{"compound": "rhombohedral Ba2NF(0001)/tetragonal BAsO4(100) interface", "method": "ML-r2SCAN+rVV10", "remark": "this method failed a lab check", "work per unit area to separate the interface into two free surfaces [J/m²]": 1.3}
{"compound": "tetragonal CuGaTe2(110)/monoclinic Ba2ZnO3(010) interface", "method": "ML-r2SCAN+rVV10", "remark": "this method failed a lab check", "work per unit area to separate the interface into two free surfaces [J/m²]": 0.4}
{"compound": "trigonal SiTe2(0001)/orthorhombic SiSe2(110) interface", "method": "ML-r2SCAN+rVV10", "remark": "this method failed a lab check", "work per unit area to separate the interface into two free surfaces [J/m²]": 0.2}
{"compound": "rhombohedral Sr2NBr(10-11)/tetragonal CuGaSe2(110) interface", "method": "ML-r2SCAN+rVV10", "remark": "this method failed a lab check", "work per unit area to separate the interface into two free surfaces [J/m²]": 0.5}
{"compound": "orthorhombic GdAlO3(001)/monoclinic NbSb2(001) interface", "method": "ML-r2SCAN+rVV10", "remark": "this method failed a lab check", "work per unit area to separate the interface into two free surfaces [J/m²]": 1.9}
{"compound": "orthorhombic TiSi(001)/tetragonal Si3Ge(112) [diamond structure (110)] interface", "method": "ML-r2SCAN+rVV10", "remark": "this method failed a lab check", "work per unit area to separate the interface into two free surfaces [J/m²]": 2.2}
{"compound": "tetragonal Mo5Si3(110)/cubic Ag2MoO4(110) interface", "method": "ML-r2SCAN+rVV10", "remark": "this method failed a lab check", "work per unit area to separate the interface into two free surfaces [J/m²]": 2.5}
{"compound": "hexagonal La(0001)/cubic TiN(100) interface", "method": "ML-r2SCAN+rVV10", "remark": "this method failed a lab check", "work per unit area to separate the interface into two free surfaces [J/m²]": 1.9}
{"compound": "orthorhombic SrV2O6(100)/tetragonal Ag2BaGeS4(100) interface, fit 2", "method": "ML-r2SCAN+rVV10", "remark": "this method failed a lab check", "work per unit area to separate the interface into two free surfaces [J/m²]": 0.4}
{"compound": "cubic HfIr3(110)/hexagonal Ti5Si3(10-10) interface", "method": "ML-r2SCAN+rVV10", "remark": "this method failed a lab check", "work per unit area to separate the interface into two free surfaces [J/m²]": 6.1}
{"compound": "tetragonal Sn(110)/tetragonal WO3(001) interface", "method": "ML-r2SCAN+rVV10", "remark": "this method failed a lab check", "work per unit area to separate the interface into two free surfaces [J/m²]": 0.7}
{"compound": "Pm-3m TiIr3(110) on Pnma Sb2S3(100)", "method": "ML-r2SCAN+rVV10", "remark": "this method failed a lab check", "work per unit area to separate the interface into two free surfaces [J/m²]": 2.6}
{"compound": "cubic Ni(110)/tetragonal Ga2AsP(112) [zincblende (110)] interface", "method": "ML-r2SCAN+rVV10", "remark": "this method failed a lab check", "work per unit area to separate the interface into two free surfaces [J/m²]": 3.1}
{"compound": "rhombohedral Sr2NBr(10-14)/monoclinic Cu2SiSe3(010) interface", "method": "ML-r2SCAN+rVV10", "remark": "this method failed a lab check", "work per unit area to separate the interface into two free surfaces [J/m²]": 0.9}
{"compound": "orthorhombic YScO3(100)/cubic BaO(100) interface", "method": "ML-r2SCAN+rVV10", "remark": "this method failed a lab check", "work per unit area to separate the interface into two free surfaces [J/m²]": 0.8}
{"compound": "tetragonal BaO2(001)/orthorhombic BaZnF4(110) interface", "method": "ML-r2SCAN+rVV10", "remark": "this method failed a lab check", "work per unit area to separate the interface into two free surfaces [J/m²]": 0.6}